# Machine-learning estimates for real and hypothetical materials

Calculations on TiBe₂O₄ (space group Pm, #6) (300 K) with ML-r²SCAN yield a lattice component of thermal diffusivity of 8.8 mm²/s.

Calculations on HfBaN₂ (space group I4₁/amd, #141) (300 K) with ML-r²SCAN yield a lattice component of thermal diffusivity of 2.43 mm²/s.

Calculations on YbVO4 (space group I41/amd) (at 300 K) with ML-r²SCAN yield a lattice component of thermal diffusivity of 2.34 mm²/s.

With ML-r²SCAN, we obtain for GaSm₃O₆ (space group Cmc2₁, #36) (300 K) a lattice component of thermal diffusivity of 2.26 mm²/s.

With ML-r²SCAN+rVV10, we obtain for Bi₂Ba₂Te₅ (space group P3̄m1, #164) (300 K) a lattice component of thermal diffusivity of 1.23 mm²/s.

Calculations on Ge8C5 (space group R-3m) (at 300 K) with ML-r²SCAN yield a lattice component of thermal diffusivity of 18.2 mm²/s.

With ML-r²SCAN, we obtain for AuCdF₅ (space group P1̄, #2) (300 K) a lattice component of thermal diffusivity of 0.72 mm²/s.

With ML-r²SCAN, we obtain for Mo₂HgO₆ (space group Pbcn, #60) (300 K) a lattice component of thermal diffusivity of 0.79 mm²/s.